Surrogate-model predictions

When a C–Ge defect pair (CO–GeZr) in zircon (ZrSiO4) is calculated with ML-estimated hybrid DFT (HSE06), the binding energy (positive if they attract) (between neutral defects) is 1.4 eV.

When P on N's site next to interstitial Na in h-BN (space group P63/mmc) is calculated with ML-predicted hybrid DFT (HSE06), the binding energy (positive if they attract) (between neutral defects) is 0.8 eV.

We ran ML-estimated hybrid DFT (HSE06) on a Be–O defect pair (Be_Y–O_i) in cubic yttrium(III) oxide and found that its binding energy (positive if they attract) (between neutral defects) is 0.99 eV.

When a Bi–Li defect pair (BiC–LiSi) in 4H-carborundum is calculated with ML-predicted hybrid DFT (HSE06), the binding energy (positive if they attract) (Bi_C(+1) + Li_Si(0) → Bi_C–Li_Si(+1)) is 3.2 eV.

We ran ML-estimated hybrid DFT (HSE06) on a Ca–Mo defect pair (CaGe–MoGe) in tetragonal germanium oxide and found that its binding energy (positive if they attract) (Fermi level at mid-gap) is 2.06 eV.

When an In–In defect pair (InSn–InSn) in tetragonal rutile stannic oxide is calculated with estimated hybrid DFT (HSE06), the binding energy (positive if they attract) (between neutral defects) is 0.73 eV.

We ran estimated hybrid DFT (HSE06) on a P–Ta defect pair (PGa–TaIn) in CuAu-type In0.5Ga0.5As (ordered alloy structure) and found that its binding energy (positive if they attract) (P_Ga(+1) + Ta_In(+1) → P_Ga–Ta_In(+2)) is 0.19 eV.

When a S–Na defect pair (S_Ge–Na_i) in diamond-cubic germanium (space group Fd-3m) is calculated with ML-estimated hybrid DFT (HSE06), the binding energy (positive if they attract) (Fermi level at mid-gap) is 0.55 eV.

When a F–Ni defect pair (FO–NiCu) in cuprite dicopper oxide is calculated with ML-estimated hybrid DFT (HSE06), the binding energy (positive if they attract) (F_O(+1) + Ni_Cu(0) → F_O–Ni_Cu(+1)) is 0.17 eV.

When an As–Be defect pair (As_Ga–Be_i) in monoclinic gallia is calculated with surrogate hybrid DFT (HSE06), the binding energy (positive if they attract) (Fermi level at mid-gap) is -1.15 eV.

When Cd on Ga's site next to Y on Ga's site in wurtzite GaN (space group P63mc) is calculated with estimated hybrid DFT (HSE06), the binding energy (positive if they attract) (Cd_Ga(+1) + Y_Ga(0) → Cd_Ga–Y_Ga(+1)) is 0.05 eV.

We ran estimated hybrid DFT (HSE06) on an Y–N defect pair (Y_Zr–N_i) in m-zirconium oxide and found that its binding energy (positive if they attract) (Y_Zr(-1) + N_i(-1) → Y_Zr–N_i(-2)) is 0.01 eV.

When a Sr–vacancy defect pair (SrSi–VSi) in quartz (silicon dioxide) (space group P3221) is calculated with ML-estimated hybrid DFT (HSE06), the binding energy (positive if they attract) (Fermi level at mid-gap) is 3.59 eV.

When N on O's site next to interstitial Co in rhombohedral LaAlO3 (space group R-3c) is calculated with surrogate hybrid DFT (HSE06), the binding energy (positive if they attract) (Fermi level at the valence band's top) is -1.33 eV.

When an As–vacancy defect pair (AsN–VAl) in wurtzite aluminium nitride is calculated with ML-hybrid DFT (HSE06), the binding energy (positive if they attract) (Fermi level at the valence band's top) is 6.4 eV.

When an In–La defect pair (InAl–LaAl) in zinc-blende aluminium arsenide (space group F-43m) is calculated with surrogate hybrid DFT (HSE06), the binding energy (positive if they attract) (In_Al(0) + La_Al(0) → In_Al–La_Al(0)) is -0.03 eV.

We ran estimated hybrid DFT (HSE06) on Y on Si's site next to Zr on Si's site in beta-Si3N4 (space group P63/m) and found that its binding energy (positive if they attract) (Y_Si(-1) + Zr_Si(-1) → Y_Si–Zr_Si(-2)) is -0.31 eV.

We ran surrogate hybrid DFT (HSE06) on an As–Li defect pair (As_O–Li_i) in alpha-stannous oxide (space group P4/nmm) and found that its binding energy (positive if they attract) (As_O(-1) + Li_i(+1) → As_O–Li_i(0)) is 0.51 eV.

When a Nb–Nb defect pair (NbGa–NbIn) in InGaZnO4 (indium gallium zinc oxide) (space group P2/m) (ordered alloy structure) is calculated with ML-estimated hybrid DFT (HSE06), the binding energy (positive if they attract) (Nb_Ga(+2) + Nb_In(+2) → Nb_Ga–Nb_In(+4)) is -0.81 eV.

When a Sr–W defect pair (SrHf–WHf) in HfO2 (hafnium dioxide) (space group Pca21) is calculated with ML-hybrid DFT (HSE06), the binding energy (positive if they attract) (Sr_Hf(-2) + W_Hf(-3) → Sr_Hf–W_Hf(-5)) is -0.62 eV.

When B on Sc's site next to S on O's site in cubic Sc2O3 (space group Ia-3) is calculated with ML-estimated hybrid DFT (HSE06), the binding energy (positive if they attract) (B_Sc(0) + S_O(+2) → B_Sc–S_O(+2)) is 2.2 eV.

We ran ML-predicted hybrid DFT (HSE06) on a W–O defect pair (W_Zn–O_i) in cubic zinc(II) selenide and found that its binding energy (positive if they attract) (Fermi level at the conduction band's bottom) is 0.27 eV.

When a Sb–Cu defect pair (Sb_C–Cu_i) in cubic diamond (carbon) is calculated with ML-predicted hybrid DFT (HSE06), the binding energy (positive if they attract) (Fermi level at the conduction band's bottom) is 1.81 eV.

We ran ML-hybrid DFT (HSE06) on a B–Se defect pair (BGa–SeP) in zinc-blende gallium(III) phosphide (space group F-43m) and found that its binding energy (positive if they attract) (between neutral defects) is -0.02 eV.

We ran ML-hybrid DFT (HSE06) on a Cu–F defect pair (Cu_i–F_i) in diamond cubic elemental silicon and found that its binding energy (positive if they attract) (Fermi level at the conduction band's bottom) is 0.75 eV.

We ran surrogate hybrid DFT (HSE06) on a Ge–Na defect pair (Ge_In–Na_i) in bixbyite indium sesquioxide and found that its binding energy (positive if they attract) (Fermi level at the host's own trapped hole's level) is -0.17 eV.

We ran surrogate hybrid DFT (HSE06) on La on Si's site next to Se on N's site in Si2N2O (space group Cmc21) and found that its binding energy (positive if they attract) (La_Si(0) + Se_N(+1) → La_Si–Se_N(+1)) is 0.84 eV.

When a Zr–H defect pair (Zr_Ga–H_i) in gallium(III) antimonide-I is calculated with surrogate hybrid DFT (HSE06), the binding energy (positive if they attract) (Zr_Ga(+1) + H_i(-1) → Zr_Ga–H_i(0)) is 0.71 eV.

When a B–Se defect pair (BMo–SeS) in 2H-molybdenum(IV) sulfide is calculated with surrogate hybrid DFT (HSE06), the binding energy (positive if they attract) (Fermi level at the conduction band's bottom) is 0.08 eV.

We ran surrogate hybrid DFT (HSE06) on a Si–Mn defect pair (Si_Se–Mn_i) in 2H-tungsten(IV) selenide and found that its binding energy (positive if they attract) (Si_Se(-2) + Mn_i(+1) → Si_Se–Mn_i(-1)) is 1.54 eV.

When a vacancy of O next to interstitial vanadium (V, which isn't a vacancy) in α-Al2O3 (space group R-3c) is calculated with ML-predicted hybrid DFT (HSE06), the binding energy (positive if they attract) (v_O(+2) + vanadium_i(+3) → v_O–vanadium_i(+5)) is -1.78 eV.

When an O–Cl defect pair (O_Mg–Cl_i) in rock-salt magnesia is calculated with ML-estimated hybrid DFT (HSE06), the binding energy (positive if they attract) (between neutral defects) is 2.74 eV.